| crystal | symmetry | case | method | enthalpy of solution from the pure element [eV] |
|---|---|---|---|---|
| Ti | P6$_3$/mmc | isolated S solute atom | ML-DFT-r2SCAN | -1.33 |